A fitted model's guesses for possibly hypothetical materials (not simulated directly).

Within ML-DFT (r2SCAN), amorphous Ge30Te10Se60 (at.%) (remark: a learned potential made the glass) is found to have a dielectric constant κ (static) of 9.3.
amorphous (WO3)0.42(ZnO)0.31(ZrO2)0.17(TiO2)0.1 was studied in ML-DFT (r2SCAN) (remark: a learned potential made the glass), where its dielectric constant κ (static) equals 14.2.
amorphous Si63Al26Ni11 oxide was studied in ML-DFT (r2SCAN) (remark: a learned potential made the glass), where its dielectric constant κ (static) equals 5.05.
Within ML-DFT (r2SCAN), amorphous Si0.7Al0.3O0.887N0.642 (remark: a learned potential made the glass) is found to have a dielectric constant κ (static) of 7.08.
Within ML-DFT (r2SCAN), amorphous Ti12Ge11As17Se60 (at.%) (remark: a learned potential made the glass) is found to have a dielectric constant κ (static) of 11.6.
amorphous Zn76Sn18Nb6 oxide was studied in ML-DFT (r2SCAN) (remark: a learned potential made the glass), where its dielectric constant κ (static) equals 14.8.
amorphous Sr0.55B0.18Zr0.15Si0.12O0.57N0.526 was studied in ML-DFT (r2SCAN) (remark: a learned potential made the glass), where its dielectric constant κ (static) equals 13.9.
amorphous Y86Zr14 oxynitride with 14% N was studied in ML-DFT (r2SCAN) (remark: a learned potential made the glass), where its dielectric constant κ (static) equals 20.2.
Within ML-DFT (r2SCAN), amorphous In59Zn17W13Sn11 oxide (remark: a learned potential made the glass) is found to have a dielectric constant κ (static) of 16.6.
amorphous Si0.97Zr0.03O0.152N1.232 was studied in ML-DFT (r2SCAN) (remark: a learned potential made the glass), where its dielectric constant κ (static) equals 8.6.
Within ML-DFT (r2SCAN), amorphous (SnO2)0.335(ZnO)0.324(La2O3)0.117(ZrO2)0.223 (remark: a learned potential made the glass) is found to have a dielectric constant κ (static) of 18.6.
amorphous (Ta2O5)0.429(WO3)0.2(BaO)0.186(TiO2)0.186 was studied in ML-DFT (r2SCAN) (remark: a learned potential made the glass), where its dielectric constant κ (static) equals 17.7.
Within ML-DFT (r2SCAN), amorphous La58Y28Hf14 oxide (remark: a learned potential made the glass) is found to have a dielectric constant κ (static) of 23.5.
amorphous TeO$_2$-TiO$_2$-GeO$_2$-ZrO$_2$ (18 mol% TiO$_2$, 17 mol% GeO$_2$ and 8 mol% ZrO$_2$, balance TeO$_2$) was studied in ML-DFT (r2SCAN) (remark: a learned potential made the glass), where its dielectric constant κ (static) equals 18.7.
amorphous C20N15S38H27 (at.%, mass density 2.093 g cm⁻³) was studied in ML-DFT (r2SCAN) (remark: a learned potential made the glass), where its dielectric constant κ (static) equals 6.49.
Within ML-DFT (r2SCAN), amorphous Ge45Sb10Se30S15 (at.%) (remark: a learned potential made the glass) is found to have a dielectric constant κ (static) of 21.2.
amorphous Si51Te37S12 (at.%) was studied in ML-DFT (r2SCAN) (remark: a learned potential made the glass), where its dielectric constant κ (static) equals 10.7.
Within ML-DFT (r2SCAN), amorphous Mg55In34Al11 oxide (remark: a learned potential made the glass) is found to have a dielectric constant κ (static) of 12.1.
amorphous (K2O)0.504(MgO)0.271(GeO2)0.226 was studied in ML-DFT (r2SCAN) (remark: a learned potential made the glass), where its dielectric constant κ (static) equals 9.2.
Within ML-DFT (r2SCAN), amorphous In12Si43Te45 (at.%) (remark: a learned potential made the glass) is found to have a dielectric constant κ (static) of 16.0.
amorphous Si44H40N12B4 (mass density 1.956 g cm⁻³) was studied in ML-DFT (r2SCAN) (remark: a learned potential made the glass), where its dielectric constant κ (static) equals 9.1.
amorphous (In2O3)0.316(SnO2)0.605(GeO2)0.079 was studied in ML-DFT (r2SCAN) (remark: a learned potential made the glass), where its dielectric constant κ (static) equals 15.2.
amorphous (ZrO2)0.452(Ta2O5)0.155(La2O3)0.135(HfO2)0.258 was studied in ML-DFT (r2SCAN) (remark: a learned potential made the glass), where its dielectric constant κ (static) equals 22.0.
amorphous Al0.68B0.32O1.036N0.309 was studied in ML-DFT (r2SCAN) (remark: a learned potential made the glass), where its dielectric constant κ (static) equals 7.6.